Surrogate-model predictions

hexagonal La2O3 [P-3m1], first-neighbour pair formed by substitutional Al on the La site and the Fe interstitial
functional: ML-estimated HSE06
binding energy of the neutral pair: 0.65 eV

bixbyite indium(III) oxide [Ia3̄], vanadium interstitial neighboring an oxygen monovacancy
functional: ML-hybrid DFT (HSE06)
binding energy (positive if they attract) (v_O(+1) + vanadium_i(+1) → v_O–vanadium_i(+2)): 0.28 eV

wurtzite AlN, Ag occupying one Al site immediately neighbouring an empty Al lattice site
functional: surrogate HSE06
fixed-charge binding energy (q = 0): 1.41 eV

InGaZnO4 [P2/m], Cd on Ga's site next to N on O's site, an ordered alloy
functional: ML-HSE06
pair binding energy for a Fermi level at the conduction band's bottom: -0.68 eV

sphalerite-type CdTe, nearest-neighbor pair of a Cl interstitial and Re at a Cd site
functional: ML-estimated HSE06
association energy for Re_Cd(+1) + Cl_i(+1) → Re_Cd–Cl_i(+2): -0.01 eV

3C-SiC [F-43m], complex of nickel on the silicon site and sulfur on the silicon site
functional: estimated HSE06
binding energy of the +2 complex: 0.23 eV

elemental silicon, Ag at a substitutional site adjacent to an interstitial vanadium atom
functional: estimated HSE06
binding energy (positive if they attract) (Ag_Si(-1) + vanadium_i(0) → Ag_Si–vanadium_i(-1)): 1.91 eV

germanium, Mg on Ge's site next to a vacancy of Ge
functional: surrogate HSE06
energy lowering upon pairing, Mg_Ge(-2) + v_Ge(-1) → Mg_Ge–v_Ge(-3): 0.97 eV

anatase TiO2 [I41/amd], vacancy of Ti next to interstitial Cu
functional: ML-HSE06
defect-pair binding energy for v_Ti(-1) + Cu_i(+2) → v_Ti–Cu_i(+1): 1.69 eV

litharge-type SnO, Y substituting for Sn beside Be substituting for Sn
functional: estimated HSE06
binding energy (positive if they attract) (between neutral defects): 0.64 eV

SiGe, ordered as zinc blende (the real alloy is random), N on Ge's site next to a vacancy of Si
functional: ML-predicted HSE06
binding energy of the neutral pair: 1.7 eV

zinc-blende GaAs [F-43m], Sc-on-Ga substitution directly beside one Ga atom in an interstitial position
functional: estimated HSE06
fixed-charge binding energy (q = +1): 0.29 eV

α-GaN, complex of Nb on the Ga site and a Be interstitial
functional: ML-HSE06
charge-neutral pair binding energy: 0.81 eV

zinc-blende GaSb [F-43m], nearest-neighbor pair of an extra, interstitial O atom and substitutional Cl on the Sb sublattice
functional: ML-HSE06
binding energy (attraction positive) for Cl_Sb(+2) + O_i(0) → Cl_Sb–O_i(+2): 0.51 eV

rhombohedral LaAlO3 [R-3c], first-neighbour pair formed by one S atom in place of a host O atom and the Ni-on-Al substitution
functional: ML-predicted HSE06
binding energy (positive if they attract) (Ni_Al(-1) + S_O(0) → Ni_Al–S_O(-1)): 0.45 eV

α-Al2O3, complex of interstitial Al and an O_i interstitial
functional: ML-HSE06
binding energy with pair and constituents neutral: 8.34 eV

quartz (SiO2) [P3221], Y_Si substitutional defect directly beside substitutional F on the O site
functional: ML-HSE06
complex binding energy, F_O(-1) + Y_Si(-1) → F_O–Y_Si(-2): 0.12 eV

2H-WSe2 [P63/mmc], N substituting for Se and Fe at a site normally held by W on neighbouring sites
functional: ML-predicted HSE06
binding energy (positive if they attract) (Fe_W(0) + N_Se(-1) → Fe_W–N_Se(-1)): 0.07 eV

β-Si3N4, complex of a Br_N substitution and P substituting for N
functional: ML-estimated HSE06
binding energy (positive if they attract) (Br_N(-2) + P_N(0) → Br_N–P_N(-2)): 0.56 eV

zircon, ZrSiO4, aluminum on the silicon site paired with calcium at a silicon site
functional: ML-predicted HSE06
neutral binding energy: 0.94 eV

HfO2 [Pca21], nearest-neighbour configuration of the Mo_Hf substitutional defect and one Cr atom in an interstitial position
functional: surrogate HSE06
association energy for Mo_Hf(-3) + Cr_i(-1) → Mo_Hf–Cr_i(-4): 1.02 eV

hafnon, HfSiO4, complex of B occupying one Si site and Be at a site normally held by Si at nearest-neighbour separation
functional: ML-predicted HSE06
stabilization energy of the pair in B_Si(+1) + Be_Si(0) → B_Si–Be_Si(+1): 1.31 eV

bulk 2H-MoS2, N at a site normally held by S directly beside a single Li interstitial
functional: ML-HSE06
complex binding energy with E_F at mid-gap: 0.88 eV

bulk 2H-WS2, complex of carbon replacing a tungsten atom and iron at a tungsten site
functional: ML-estimated HSE06
binding energy (positive if they attract) (Fermi level at the valence band's top): 0.2 eV

zincite (ZnO), one Sr atom in place of a host Zn atom adjacent to the F_i defect
functional: surrogate HSE06
binding energy of the 0 complex: 0.6 eV

monoclinic ZrO2 [P21/c], substitutional Sr on the Zr sublattice next to a Be atom at an interstitial site
functional: estimated HSE06
binding energy for all-neutral constituents: 7.14 eV

rutile SnO2, Ga on Sn's site next to Sc on Sn's site
functional: ML-estimated HSE06
binding energy of the 0 complex: 0.81 eV

h-BN [P63/mmc], B occupying one N site adjacent to Cu at a site normally held by B
functional: ML-predicted HSE06
binding energy (Fermi level at the valence band's top): 4.98 eV

CuAu-I ordered InGaAs2, Ga monovacancy and substitutional N on the As site on neighbouring sites, an ordered alloy
functional: surrogate HSE06
binding energy of the neutral pair: 0.33 eV

HfZrO4 [Pc], nearest-neighbor pair of iron at a hafnium site and an aluminum atom occupying a zirconium site, an ordered alloy
functional: estimated HSE06
binding energy for Al_Zr(0) + Fe_Hf(0) → Al_Zr–Fe_Hf(0): 0.51 eV

monoclinic Ga2O3, complex of Sr on the Ga sublattice and a single P atom replacing Ga at nearest-neighbour separation
functional: surrogate HSE06
reaction energy gain for P_Ga(+2) + Sr_Ga(0) → P_Ga–Sr_Ga(+2): 0.66 eV

zinc-blende InP, P vacancy paired with a K interstitial
functional: estimated HSE06
equilibrium binding energy at mid-gap: 0.16 eV